Machine-learning estimates, not calculations

surrogate r2SCAN+rVV10 run on tetragonal Ba2ZrO4(110)/cubic CsBr(110) finished: ideal work of separation = 0.41 J/m2
surrogate r2SCAN+rVV10 run on hexagonal Cr2AlC(0001)/trigonal ZrSe2(0001) (remark: this method failed a lab check: work of separation) finished: ideal work of separation = 1.93 J/m2
surrogate r2SCAN+rVV10 run on TiSi2(001) [Fddd]/orthorhombic CaZrO3(010) (remark: this method failed a lab check: work of separation) finished: ideal work of separation = 1.52 J/m2
surrogate r2SCAN+rVV10 run on cubic NiMnSb(110)/tetragonal Cu2ZnSiTe4(110) (remark: this method failed a lab check: work of separation) finished: ideal work of separation = 1.28 J/m2